Machine-learning estimates, not calculations

formula, space group, case, theory, result
monoclinic HfO2, P21/c, F_O substitution next to substitutional rhenium on the hafnium sublattice, ML-estimated HSE06, binding energy of the pair in charge state +1 0.02 eV
4H-SiC, P63mc, nearest-neighbor pair of interstitial Cu and a P_C substitution, ML-HSE06, stabilization energy of the pair in P_C(+1) + Cu_i(-1) → P_C–Cu_i(0) 0.77 eV
α-quartz SiO2, -, "extra, interstitial Fe atom next to an extra, interstitial O atom", ML-estimated HSE06, reaction energy gain for Fe_i(+1) + O_i(0) → Fe_i–O_i(+1) 1.79 eV